Values estimated by a neural network (not first-principles results).

At the ML-r2SCAN+rVV10 level, bilayer NbNi2Se3 (remark: this method failed a lab check) shows a reversible work of separation per unit interface area of 0.350 J/m2. At the ML-r2SCAN+rVV10 level, cubic Co3O4(100) with a cubic Pd(110) overlayer (remark: this method failed a lab check) shows a work of separation (WoS) of 2.25 J/m2. According to ML-DFT-r2SCAN, amorphous Co50B26Ti16P8 (remark: a learned potential made the glass; the modulus is about 15% above a fully relaxed glass's) has a Young's modulus E of 204 GPa. At the ML-DFT-r2SCAN level, Na4SeO5 (P-1) shows a conduction-band effective mass of 0.54 m₀. According to ML-DFT-r2SCAN, Ba2CaU3N8 (R3m) has a conduction-band effective mass of 11.1 m₀. At the ML-DFT-r2SCAN level, Sc3ZnC (Imma, No. 74) shows a resistivity ρ at 300 K of 112 micro-ohm cm. At the ML-HSE06 with spin–orbit coupling level, In0.6875Al0.3125As/Hg0.6875Cd0.3125S on InP(110) (remark: this method failed a lab check) shows a VBO (first layer relative to the second layer) of 0.64 eV. At the ML-r2SCAN+rVV10 level, R-3m Bi2Se3(0001) on P-3m1 La2O2S(0001) (remark: this method failed a lab check) shows a work of separation (WoS) of 0.35 J/m2. According to ML-r2SCAN, quasi-harmonic to first order, ordered Lu3As0.75P2.25Pt (R3m, No. 160) has a direction-averaged linear expansion coefficient αL(300 K) computed with the r2SCAN functional of 9.7 ppm/K. At the ML-r2SCAN with hybrid band edges level, a-Hf0.9B0.1O0.78N0.78 on top of 4H-SiC (remark: a learned potential made the glass; this method failed a lab check) shows a CBO (insulator relative to the semiconductor) of -0.04 eV. At the ML-DFT-r2SCAN level, a neutral Cu vacancy defect in CuHg2GeTe4 (Pmn2_1, No. 31) (Cu-rich limit) shows a formation enthalpy of 0.32 eV. At the ML-DFT-r2SCAN level, Ni3In (P321, No. 150) shows an unscreened plasma frequency of 3.48 eV.